All results below come from a machine-learned surrogate that estimates what the named method would give; none is a calculation or measurement. Some random noise has been added.

The interfacial segregation energy obtained with ML-estimated r2SCAN for Te on the Si sublattice located at the Si(110)/Hf4CuSi4 (relaxed from COD 7213544) boundary (remark: an idealized interface) is about -3.0 eV.
Note that the ML-estimated r2SCAN interface segregation energy (referenced to the dopant inside the semiconductor, negative if the best interface site attracts it) for the W interstitial at the amorphous Al2O3/Si(001) interface (remark: an idealized interface; a learned potential made the glass) is 0.1 eV.
The predicted interfacial segregation energy for substitutional Te placed at the CaSi-on-SiGe(001) interface (remark: an idealized interface), using ML-estimated r2SCAN, is about -3.0 eV.
When the Co interstitial placed at the YGe-on-Si(111) interface (remark: an idealized interface) is treated with ML-estimated r2SCAN, the energy of segregation (dopant at the optimal interface site minus dopant in the semiconductor) is -1.5 eV.
The table lists the ML-estimated r2SCAN segregation energy per atom (most stable interface position minus a position inside the semiconductor) for the La2Ni3/Si(110) interface with an extra Zr atom between lattice sites (remark: an idealized interface) as -2.02 eV.
Checked the ML-estimated r2SCAN interfacial segregation energy (energy at the preferred interface site, taking the semiconductor interior as zero) for a single O interstitial placed at the Pb-on-Si(111) interface (remark: an idealized interface) and got -0.1 eV.
Modelling one C atom in an interstitial position in the interfacial region of Al/Si(111) (remark: an idealized interface) with ML-estimated r2SCAN, one finds that the interface segregation energy (referenced to the dopant inside the semiconductor, negative if the best interface site attracts it) is about -3.0 eV.
